Estimates, from a fitted model

# ML-estimated lattice thermal conductivity [W m⁻¹ K⁻¹]
Mn2ZnP2 (space group P-3m1) is 5.3
Cd6IrPd is 1.36
Cu0.006Ag0.004Bi2S3 is 0.99
RhNiAs6 is 7.1
Ag3GaSb2 (space group Ibam) is 0.70
TaAsS is 8.8
AlGeTe3 is 1.52
Ba5Ga2As6P is 0.96
AsTeCu2 is 1.89
Li0.01Bi1.5In0.5Se3 (space group #166) is 0.67
Ce2FeTe is 2.62
In0.2Nd0.8AgSe2 is 0.58
OsGa2Te is 2.88
NaZn4P3 is 1.73
BaAg2Te2 is 0.498
Nb0.8Co0.9Rh0.1Sb is 3.48
CeIn4Sb12 (space group #204) is 0.95
RuAl3 is 4.46
CrFe4Sb12 is 1.65
Cd0.96Zn0.04InSe3Cu is 2.32
SrMg2Bi2 (space group P-3m1) is 3.95
Ca2YbAs2 is 2.59
RbMg6Zn4As7 is 2.07
ZrCo0.96Ir0.04Sb is 12.3
Ca5Pd2As6 is 1.92
TlGdTe4 is 0.91
PdNi2Sn2 is 2.50
MnAlNi is 10.6
Ba3In2GaSb2As3 is 0.92
BaLi2SiSe4 is 1.47
Tl0.2K0.8InTe2.04 is 0.485
Nb0.85Co0.9V0.1Sb is 4.31